Within ML-DFT-r2SCAN, Sc5CaGe6 (Immm) is found to have an absorption cross section per unit volume of a small sphere in water from 400 to 700 nm of 15.7 μm²/μm³. Within ML-DFT-r2SCAN, Y4Sn5Si2 (P2/m) is found to have an absorption cross section per unit volume of a small sphere in water from 400 to 700 nm of 14.0 μm²/μm³. Within ML-DFT-r2SCAN, Ir14AgSi (Amm2) is found to have an absorption cross section per unit volume of a small sphere in water from 400 to 700 nm of 8.75 μm²/μm³. Within ML-DFT-r2SCAN, Al3PtRhNiZr3 (P-6) is found to have an absorption cross section per unit volume of a small sphere in water from 400 to 700 nm of 13.2 μm²/μm³.